Surrogate-model predictions

Task: estimate the ML-predicted r²SCAN+rVV10 result for tetragonal W2B (101)/hexagonal SrIn2P2 (0001) (remark: this method failed a lab check: work of separation).
Answer: interfacial work of separation 2.53 J m-2

Q: What does ML-predicted r²SCAN+rVV10 give for hexagonal Be (10-10)/monoclinic Nb2O5 (100) (remark: this method failed a lab check: work of separation)?
A: The interfacial work of separation is 1.41 J m-2.

Task: estimate the ML-predicted r²SCAN+rVV10 result for cubic Nb3Pt (110)/cubic NiAl (110).
Answer: interfacial work of separation 3.87 J m-2

Task: estimate the ML-predicted r²SCAN+rVV10 result for P42/mnm IrO2(101) on P6/mmm MgB2(10-11).
Answer: interfacial work of separation 3.66 J m-2

Q: What does ML-predicted r²SCAN+rVV10 give for CsCl-type TbZn (100)/tetragonal Mo5Si3 (110)?
A: The interfacial work of separation is 3.52 J m-2.

Q: What does ML-predicted r²SCAN+rVV10 give for Pnma CsPbBr3(010) on P-4m2 AlGaAs2(100) [zincblende (110)]?
A: The interfacial work of separation is 0.63 J m-2.

Task: estimate the ML-predicted r²SCAN+rVV10 result for P63/mmc Ho(0001) on Im-3m Na(110).
Answer: interfacial work of separation 1.04 J m-2

Task: estimate the ML-predicted r²SCAN+rVV10 result for NaCl-type ErAs (100)/tetragonal Th2N2Te (102) (remark: this method failed a lab check: work of separation).
Answer: interfacial work of separation 0.98 J m-2

Task: estimate the ML-predicted r²SCAN+rVV10 result for Fm-3m InTe(111) on P-6m2 MoP(10-11).
Answer: interfacial work of separation 1.9 J m-2

Task: estimate the ML-predicted r²SCAN+rVV10 result for Pm-3m PrCd(111) on R-3 ScCl3(0001) (remark: this method failed a lab check: work of separation).
Answer: interfacial work of separation 0.47 J m-2

Task: estimate the ML-predicted r²SCAN+rVV10 result for A15 Nb3Te (111)/fcc Co (111).
Answer: interfacial work of separation 3.53 J m-2

Task: estimate the ML-predicted r²SCAN+rVV10 result for P42/mnm RuO2(110) on P4/mmm CuAu(001).
Answer: interfacial work of separation 2.48 J m-2

Task: estimate the ML-predicted r²SCAN+rVV10 result for cubic TiN (100)/tetragonal NbPd3 (112).
Answer: interfacial work of separation 2.16 J m-2

Task: estimate the ML-predicted r²SCAN+rVV10 result for α-V3S (110)/β-MoTe2 (001).
Answer: interfacial work of separation 1.19 J m-2

Task: estimate the ML-predicted r²SCAN+rVV10 result for Fd-3m ZrW2(110) on Ia-3 Y2O3(110) (remark: this method failed a lab check: work of separation).
Answer: interfacial work of separation 2.46 J m-2

Task: estimate the ML-predicted r²SCAN+rVV10 result for B2 YAg (110)/tetragonal Ta5Si3 (110).
Answer: interfacial work of separation 3.06 J m-2

Q: What does ML-predicted r²SCAN+rVV10 give for orthorhombic CoB (110)/tetragonal Cr5B3 (112)?
A: The interfacial work of separation is 5.75 J m-2.

Task: estimate the ML-predicted r²SCAN+rVV10 result for orthorhombic antiperovskite Sr3SiO (010)/SiO2 (110) [I-42d].
Answer: interfacial work of separation 2.8 J m-2

Q: What does ML-predicted r²SCAN+rVV10 give for Fm-3m TiC(100) on Pm-3m HoRh(111)?
A: The interfacial work of separation is 2.69 J m-2.

Task: estimate the ML-predicted r²SCAN+rVV10 result for tetragonal Mo5Si3 (110)/hcp Er (0001).
Answer: interfacial work of separation 3.62 J m-2

Q: What does ML-predicted r²SCAN+rVV10 give for Mo (110) deposited on diamond-structured C (110) (remark: this method failed its lab check)?
A: The interfacial work of separation is 5.64 J m-2.

Task: estimate the ML-predicted r²SCAN+rVV10 result for orthorhombic IrSi (011)/rhombohedral B13C2 (01-12).
Answer: interfacial work of separation 3.59 J m-2

Task: estimate the ML-predicted r²SCAN+rVV10 result for Pnma PtGe(101) on Immm RbO(011) (remark: this method failed a lab check: work of separation).
Answer: interfacial work of separation 0.57 J m-2

Task: estimate the ML-predicted r²SCAN+rVV10 result for cubic PdCu3 (110)/fcc Pb (110).
Answer: interfacial work of separation 2.36 J m-2